Machine-learning estimates, not calculations

With estimated r²SCAN+rVV10, we obtain for a tetragonal InGaSb2 (100) [zincblende (110)]/hexagonal InN (11-20) stack an ideal work of separation (W_sep) of 1.3 J m-2.
With estimated r²SCAN+rVV10, we obtain for the In (101)/AlF3 (11−20) interface (remark: this method failed a lab check: a work of adhesion's change between two substrates) a separation work of 0.2 J m-2.
With estimated r²SCAN+rVV10, we obtain for I4/mmm Ca4Bi2O(001) on R-3m BaGeF6(01-12) an ideal work of separation (W_sep) of 0.6 J m-2.
Calculations on the W (110)/Al-ended Ti2AlN (0001) interface with estimated r²SCAN+rVV10 (remark: this method has passed no lab check, and failed one on pairs that react) yield a separation work of 4.8 J m-2.
Calculations on a B2 TbMg (100)/cubic ErSb (100) stack with estimated r²SCAN+rVV10 yield an ideal work of separation (W_sep) of 1.9 J m-2.
With estimated r²SCAN+rVV10, we obtain for R32 Ni3S2(10-11) on F-43m BeTe(100) (remark: this method failed a lab check: work of separation) an ideal work of separation (W_sep) of 1.3 J m-2.
Calculations on an orthorhombic Cu3Sn (001)/tetragonal Nb5Se4 (110) stack with estimated r²SCAN+rVV10 yield an ideal work of separation (W_sep) of 1.2 J m-2.
With estimated r²SCAN+rVV10, we obtain for a cubic SrTl (110)/orthorhombic BaZnF4 (010) stack (remark: this method failed a lab check: work of separation) an ideal work of separation (W_sep) of 0.9 J m-2.
Calculations on a tetragonal Zr3GeO8 (101)/cubic Ar (100) stack with estimated r²SCAN+rVV10 yield an ideal work of separation (W_sep) of 0.2 J m-2.
Calculations on a cubic Mo3Si (110)/hexagonal Ti3Se4 (10-10) stack with estimated r²SCAN+rVV10 yield an ideal work of separation (W_sep) of 2.5 J m-2.
Calculations on a tetragonal TiGa3 (101)/rhombohedral LiPb (11-20) stack with estimated r²SCAN+rVV10 yield an ideal work of separation (W_sep) of 1.5 J m-2.
With estimated r²SCAN+rVV10, we obtain for an AlB2-type ThNi2 (10-11)/hexagonal ZnO (10-10) stack (remark: this method failed a lab check: work of separation) an ideal work of separation (W_sep) of 2.6 J m-2.
With estimated r²SCAN+rVV10, we obtain for a tetragonal Ti5Te4 (100)/cubic ScPdSb (110) stack (remark: this method failed a lab check: work of separation) an ideal work of separation (W_sep) of 1.1 J m-2.
Calculations on a loellingite FeAs2 (010)/rhombohedral Ga2O3 (0001) stack with estimated r²SCAN+rVV10 yield an ideal work of separation (W_sep) of 0.5 J m-2.
With estimated r²SCAN+rVV10, we obtain for P42/mnm Ti2N(111) on P63/mmc Ru(10-10) an ideal work of separation (W_sep) of 5.4 J m-2.
With estimated r²SCAN+rVV10, we obtain for P-421m BaTe3(001) on Fm-3m YN(100) an ideal work of separation (W_sep) of 0.5 J m-2.
Calculations on a tetragonal Zr5Te4 (110)/orthorhombic SrRuO3 (100) stack with estimated r²SCAN+rVV10 yield an ideal work of separation (W_sep) of 1.7 J m-2.
Calculations on the Ir (111)/baddeleyite-type HfO2 (001) interface with estimated r²SCAN+rVV10 (remark: this method failed a lab check: a work of adhesion's change between two substrates) yield a separation work of 1.5 J m-2.
With estimated r²SCAN+rVV10, we obtain for P63/mmc LiNbO2(0001) on R-3m YOF(0001) an ideal work of separation (W_sep) of 0.6 J m-2.
With estimated r²SCAN+rVV10, we obtain for a tetragonal Zr3Te (110)/Ruddlesden-Popper Ca3Ti2O7 (100) stack (remark: this method failed a lab check: work of separation) an ideal work of separation (W_sep) of 2.2 J m-2.
With estimated r²SCAN+rVV10, we obtain for I4/mcm Ta5Si3(101) on Pnnm Pd2B(101) an ideal work of separation (W_sep) of 4.2 J m-2.
With estimated r²SCAN+rVV10, we obtain for a MAX-phase V2GaC (0001)/rhombohedral RbTmO2 (0001) stack (remark: this method failed a lab check: work of separation) an ideal work of separation (W_sep) of 0.4 J m-2.
With estimated r²SCAN+rVV10, we obtain for a cubic LaNi2 (111)/hexagonal YB2 (10-11) stack an ideal work of separation (W_sep) of 2.2 J m-2.
With estimated r²SCAN+rVV10, we obtain for a cubic CoAl (110)/monoclinic Y2S3 (10-1) stack (remark: this method failed a lab check: work of separation) an ideal work of separation (W_sep) of 1 J m-2.
Calculations on the CuPd (110)/Si-ended W5Si3 (110) interface with estimated r²SCAN+rVV10 (remark: this method has passed no lab check, and failed one on pairs that react) yield a separation work of 3.6 J m-2.
With estimated r²SCAN+rVV10, we obtain for a cubic NaCl (100)/cubic Ag2O (110) stack an ideal work of separation (W_sep) of 0.7 J m-2.
With estimated r²SCAN+rVV10, we obtain for an orthorhombic Pd3S (001)/orthorhombic ZrGe2 (021) stack an ideal work of separation (W_sep) of 2.5 J m-2.
With estimated r²SCAN+rVV10, we obtain for a rhombohedral B13C2 (0001)/cubic K2Se (111) stack (remark: this method failed a lab check: work of separation) an ideal work of separation (W_sep) of 1 J m-2.
With estimated r²SCAN+rVV10, we obtain for a tetragonal TlInSe2 (100)/tetragonal Sr4P2O (110) stack an ideal work of separation (W_sep) of 0.5 J m-2.
Calculations on a cubic LiZn (100)/L12 HfIr3 (100) stack with estimated r²SCAN+rVV10 yield an ideal work of separation (W_sep) of 3.9 J m-2.
With estimated r²SCAN+rVV10, we obtain for a rock-salt PaN (111)/orthorhombic CaAg (111) stack an ideal work of separation (W_sep) of 1.9 J m-2.
Calculations on P4/mmm CoPt(100) on Pm-3m TbHg(110) with estimated r²SCAN+rVV10 yield an ideal work of separation (W_sep) of 3.9 J m-2.